{"compound": "B-ended aluminium diboride-type VB2 (0001) covered by Cu3Au (111)", "method": "ML-r²SCAN+rVV10", "remark": "this method failed a lab check", "work of separation [J/m²]": 3.11}
{"compound": "Ta-ended aluminium diboride-type TaB2 (0001) covered by Hf (0001)", "method": "ML-r²SCAN+rVV10", "remark": "this method failed a lab check", "work of separation [J/m²]": 4.81}
{"compound": "W(110) on La2O3(0001) (A-type sesquioxide structure)", "method": "ML-r²SCAN+rVV10", "remark": "this method failed a lab check", "work of separation [J/m²]": 1.62}
{"compound": "CuAu(101) on Zr-ended Zr2SnC(0001) (211 MAX structure)", "method": "ML-r²SCAN+rVV10", "remark": "this method failed a lab check", "work of separation [J/m²]": 3.95}